Estimated by a model fitted to DFT

A complex of Cr on the C site and substitutional O on the C sublattice in 4H-SiC was studied in estimated HSE06 (remark: shallow levels aren't counted), where its transition level above valence band (+4/+3) equals 0.14 eV. A complex of an extra, interstitial fluorine atom and a lithium interstitial in monoclinic HfO2 was studied in surrogate HSE06 (remark: shallow levels aren't counted), where its +1/0 level below the conduction band minimum equals 4.65 eV. The 1NN complex of one Sb atom in place of a host Zr atom with a single In atom replacing Zr in monoclinic ZrO2 was studied in ML-predicted HSE06, where its Fermi-level-dependent binding energy at the conduction band's bottom equals -0.04 eV. Within estimated HSE06, one N atom in place of a host O atom immediately neighbouring Fe substituting for Al in α-Al2O3 is found to have an energy gain upon Fe_Al(+1) + N_O(+2) → Fe_Al–N_O(+3) of 0.63 eV. The B_Zr-Li_Hf complex in HfZrO4 (space group Pc) (an ordered alloy) was studied in ML-predicted HSE06, where its binding energy evaluated at the conduction band's bottom equals -0.44 eV. Within estimated HSE06, the 1NN complex of an interstitial C atom with Li substituting for Ga in β-Ga2O3 (space group C2/m) is found to have a binding energy of the neutral pair of 5.69 eV. Interstitial As atoms [+3] in α-quartz SiO2 was studied in ML-estimated r2SCAN, where its migration barrier equals 0.6 eV. Within ML-predicted HSE06, the nearest-neighbour configuration of an interstitial Fe atom and Be occupying one Al site in 2H-AlN (remark: shallow levels aren't counted) is found to have a +1/0 thermodynamic level (from VBM) of 2.13 eV. The Si monovacancy directly beside a single C interstitial in silicon was studied in ML-predicted HSE06, where its binding energy of the 0 complex equals 3.23 eV. Within surrogate HSE06, the N vacancy next to interstitial Cu in wurtzite GaN is found to have a binding energy (positive if they attract) (v_N(0) + Cu_i(+1) → v_N–Cu_i(+1)) of 1.47 eV. Interstitial Ni with a vacant O site as its nearest neighbour in HfSiO4 (space group I41/amd) was studied in ML-predicted HSE06 (remark: shallow levels aren't counted), where its +5/+4 thermodynamic level (from VBM) equals 0.13 eV. Within ML-HSE06, substitutional Mn on the La site with Li substituting for Al as its nearest neighbour in rhombohedral LaAlO3 (remark: shallow levels aren't counted) is found to have a -2/-3 thermodynamic level (from VBM) of 2.59 eV.